{"compound": "Hg₂TlCl", "space_group": "I4/mmm", "method": "ML-r2SCAN+rVV10", "formation energy from the elements [eV/atom]": -0.4}
{"compound": "Mn7In2Sn16O28", "space_group": "Pnma", "method": "ML-r2SCAN meta-GGA", "electronic part of the relative permittivity (εel)": 5.8}
{"compound": "ThZr₂N₄ (001)", "space_group": "Pnma", "method": "ML-r2SCAN meta-GGA", "ionisation energy [eV]": 4.6}
{"compound": "HfRhSb (110)", "space_group": "F4̄3m", "system": "from the bulk band edges", "method": "ML-HSE06 hybrid DFT", "ionisation energy [eV]": 4.4}